Surrogate-model predictions

With ML-estimated HSE06, we obtain for the In_C-O_C pair in diamond a neutral binding energy of 5.68 eV.
Calculations on C at an interstitial site with the S_N substitutional defect as its nearest neighbour in β-Si3N4 with ML-HSE06 yield an energy gain upon S_N(+1) + C_i(+1) → S_N–C_i(+2) of -0.68 eV.
Calculations on Ag_Al + V_Al complex [-5] in wurtzite AlN with ML-r2SCAN yield a migration barrier of 2.3 eV.
Calculations on Cl on N's site next to Zn on Ga's site in wurtzite GaN with ML-predicted HSE06 yield a binding energy associated with Cl_N(+2) + Zn_Ga(-1) → Cl_N–Zn_Ga(+1) of 1.54 eV.
Calculations on substitutional Hf on the La site directly beside the In-on-La substitution in rhombohedral perovskite LaAlO3 with estimated HSE06 yield a stabilization energy of the pair in Hf_La(0) + In_La(0) → Hf_La–In_La(0) of 0.09 eV.
Calculations on the Lu_Hf-Ta_Hf pair in o-HfO2 (Pca21) with estimated HSE06 yield a binding energy with pair and constituents neutral of 4.35 eV.
With ML-HSE06, we obtain for substitutional Nb on the Be sublattice diffusing with a Be vacancy with charge -2 in BeO (wurtzite) an energy barrier for diffusion (excluding formation) of 2.36 eV.
Calculations on In_Ge + V_Ge complex with charge -5 in GeO2 (P42/mnm) (rutile) with ML-r2SCAN yield an activation energy for migration of 2.51 eV.
With estimated HSE06, we obtain for Ni at an interstitial site adjacent to the Na interstitial in diamond cubic Si a E_B (neutral) of 0.06 eV.
With ML-estimated HSE06, we obtain for Br on interstitial sites with charge -1 in hexagonal La2O3 a long-range migration barrier of 0.84 eV.
With estimated HSE06, we obtain for Ge on Ce's site next to Y on Ce's site in ceria (CeO2) (Fm-3m) a binding energy (positive if they attract) (Ge_Ce(0) + Y_Ce(-1) → Ge_Ce–Y_Ce(-1)) of 0.27 eV.
Calculations on the F_O substitutional defect paired with the Li_i defect at nearest-neighbour distance in α-quartz SiO2 with estimated HSE06 yield a binding energy for all-neutral constituents of 4.28 eV.
With ML-estimated HSE06, we obtain for the nearest-neighbour pair of one Cu atom in place of a host Ga atom and a single Cl atom replacing As in zinc-blende GaAs an association energy for Cl_As(+2) + Cu_Ga(-2) → Cl_As–Cu_Ga(0) of 1.81 eV.
With ML-predicted HSE06, we obtain for a complex of Ca substituting for Al and Li replacing an Al atom in α-Al2O3 a binding energy (positive if they attract) (Ca_Al(-1) + Li_Al(0) → Ca_Al–Li_Al(-1)) of 1.06 eV.
Calculations on La migration by the vacancy mechanism in Ga2O3 (C2/m) (β-phase, on Ga's site, paired with a vacancy of Ga, charge -3) with surrogate HSE06 yield a migration barrier of 2.37 eV.
Calculations on a complex of a Re_In substitution and a Na interstitial in c-In2O3 with ML-predicted HSE06 yield a binding energy evaluated at the host's own trapped hole's level of -1.33 eV.
With surrogate HSE06, we obtain for the Br_O-Mg_Sn pair in rutile SnO2 a binding energy when E_F lies at mid-gap of 1.62 eV.
Calculations on the Ga_O-Mg_Cu pair in cuprite Cu2O with ML-estimated HSE06 yield a charge-neutral pair binding energy of 2.65 eV.
With ML-estimated HSE06, we obtain for the first-neighbour pair formed by Na at an interstitial site and Mo at a site normally held by Zr in zircon, ZrSiO4 (remark: shallow levels aren't counted) a transition level above valence band (-1/-2) of 6.15 eV.
Calculations on Zn on Zr's site next to interstitial O in monoclinic ZrO2 with surrogate HSE06 (remark: shallow levels aren't counted) yield a transition level above valence band (-2/-4) of 2.91 eV.
Calculations on N occupying one C site directly beside the Co interstitial in 3C-SiC with ML-estimated HSE06 yield a binding energy for N_C(+1) + Co_i(+1) + 2 e⁻ → N_C–Co_i(0) of -0.25 eV.
Calculations on Ga substituting for Zn paired with a Sr_Zn substitution in zinc-blende ZnSe with ML-predicted HSE06 yield a binding energy (positive if they attract) (Ga_Zn(+1) + Sr_Zn(0) → Ga_Zn–Sr_Zn(+1)) of 0.13 eV.
With ML-predicted HSE06, we obtain for Be on Ga's site next to Nb on Ga's site in zinc-blende GaSb (F-43m) a charge-neutral pair binding energy of 0.02 eV.
With ML-estimated HSE06, we obtain for Nb on Ge moving with a neighbouring V_Ge in charge state +1 in Ge (diamond-cubic) a hopping barrier for long-range diffusion of 1.57 eV.